Estimates, from a fitted model

ML-estimated bulk modulus [GPa]
RbOH·H2O = 19.6
AgSF3 = 23.0
cobalt(I) fluoride (CoF) = 105
InZnS3 (Pnma) = 60
Hf7Ba2O16 = 168
Al2Zn3Si3 = 79
OP2Zr2 = 130
LiCuPO4 = 73